Every entry in this file is a machine-learned estimate of what the listed functional would return, not a calculated or measured result. Some random noise has been added.

In this work, the pair binding energy for a single Mn interstitial with an extra Co atom between lattice sites as its nearest neighbour in Ge (remark: all defects neutral) at the surrogate HSE06 level is 1.42 eV.
Within surrogate r2SCAN, the best-site segregation energy for C on a host lattice site at the plane of contact between amorphous Zr0.7La0.3O1.85 and Si(001) (remark: an idealized interface; a learned potential made the glass) comes to about -1.2 eV.
For Te on the Si sublattice located at the Si(111)/VN boundary (remark: an idealized interface), the segregation energy per atom (most stable interface position minus a position inside the semiconductor) at the surrogate r2SCAN level of theory is -1.5 eV.
Q: What is the surrogate HSE06 binding energy (energy released when two neutral defects form a neutral pair) for a single Ta atom replacing Mo and the Mn adatom side by side in monolayer MoS2? A: 1.9 eV.
System: the nearest-neighbour configuration of one Mg atom in place of a host Mo atom and a vacancy on the Mo sublattice in monolayer MoSe2 (remark: all defects neutral); functional: surrogate HSE06; binding energy: 0.77 eV.
Here the neutral-pair binding energy (positive when the pair is more stable than its separate neutral parts) for ZrO2 with Pd occupying one Zr site sitting right next to substitutional H on the O site is given by surrogate HSE06 as 1.15 eV.
For germanium containing a single Se atom replacing Ge and interstitial Li as nearest neighbours, we find the surrogate HSE06 pair stabilization energy (energy saved by combining two neutral defects into a neutral complex) to be 0.5 eV.
The pair binding energy (neutral charge states, negative if unbound) for an extra C atom between lattice sites and an interstitial Sc atom on neighbouring sites in SiGe, according to surrogate HSE06, is 2.3 eV.
Note on Zr-ended 211 MAX-type Zr2SnC(0001) covered first with 8.7 H atoms per square nanometre and then with Tl(0001) (remark: not checked against measurements): work of adhesion (energy per area to part the interface into relaxed surfaces, leaving the impurity where the energy is lower) with surrogate r2SCAN is 0.7 J/m².
Using surrogate r2SCAN, we find that the interface segregation energy for N on a host lattice site at the buried interface of PdSi (MnP type)-covered SiGe(110) (remark: an idealized interface) is -3.1 eV.
What does surrogate r2SCAN+rVV10 give for the relaxed adhesion energy (work per area to split the interface, minimized over which surface keeps the impurity) of the Fe(110)/CaO(001) (rock salt structure) boundary decorated with 8.8 Cr atoms per square nanometre (remark: this method failed a lab check: a work of adhesion's change between two substrates)? 2.4 J/m².
Method: surrogate HSE06; property: pair dissociation energy (energy needed to split the neutral pair into isolated neutral defects); structure: the H interstitial and interstitial S side by side in germanium; value: 0.4 eV.
For the association energy (energy released on pairing, with all species neutral) of the F_i defect and the As-on-O substitution in adjacent positions in the α-quartz SiO2 lattice, surrogate HSE06 yields 2.7 eV.
As for the Sn(100)/Hf-ended orthorhombic perovskite-type SrHfO3(101) stack with H at a coverage of 1/2 ML between the layers (remark: not checked against measurements), the work of adhesion (energy per area to part the interface into relaxed surfaces, leaving the impurity where the energy is lower) with surrogate r2SCAN comes out at 0.23 J/m².
When substitutional Sb at the interface between NiGe (MnP type) and SiGe(001) (remark: an idealized interface) is treated with surrogate r2SCAN, the minimum segregation energy (interface minus semiconductor interior, at the most favourable site) is about -1.2 eV.
In the surrogate r2SCAN description of Sb substituting for Si sitting between the Sc film and the SiGe(110) surface (remark: an idealized interface), the segregation energy (minimum dopant energy over interface sites minus its energy within the semiconductor) is about -1.53 eV.
Applied to N on the P sublattice immediately neighbouring Ni substituting for In in zinc-blende InP, surrogate HSE06 gives the defect-pair binding energy (all species neutral, positive for attraction) as -0.5 eV.
Surrogate HSE06 neutral-state binding energy for the Mo-on-Ga substitution as a nearest neighbour of the C_O substitutional defect in Ga2O3: 1.46 eV.
